Estimates for ideal, clean interfaces

At the ML-r2SCAN+rVV10 level, Y(0001) on Pd2Si(11−21) (Fe2P structure) (remark: this method has passed no lab check, and failed one on pairs that react) shows a reversible work per unit area to separate the interface into two free surfaces of 3.29 J m⁻².
At the ML-r2SCAN+rVV10 level, a cubic ScAl3(100)/β-Co(111) junction shows a work per unit area to separate the interface into two free surfaces of 3.78 J m⁻².
At the ML-r2SCAN+rVV10 level, a cubic LaNi2(111)/rhombohedral GeSb2Te4(0001) junction (remark: this method failed a lab check: work of separation) shows a work per unit area to separate the interface into two free surfaces of 1.65 J m⁻².
According to ML-r2SCAN+rVV10, a triclinic Nb2Se9(001)/rhombohedral CuRhO2(01-12) junction has a work per unit area to separate the interface into two free surfaces of 1.57 J m⁻².
According to ML-r2SCAN+rVV10, a rhombohedral CdCN2(01-12)/rhombohedral GeTe(11-20) junction has a work per unit area to separate the interface into two free surfaces of 0.43 J m⁻².
According to ML-r2SCAN+rVV10, a cubic GeTe(100)/tetragonal AgAlSe2(101) junction has a work per unit area to separate the interface into two free surfaces of 0.42 J m⁻².
According to ML-r2SCAN+rVV10, a trigonal IrGe4(0001)/hexagonal close-packed Lu(0001) junction has a work per unit area to separate the interface into two free surfaces of 3.76 J m⁻².
According to ML-r2SCAN+rVV10, Fm-3m ZrC(100) on Immm Na2PtO2(001) (remark: this method failed a lab check: work of separation) has a work per unit area to separate the interface into two free surfaces of 0.64 J m⁻².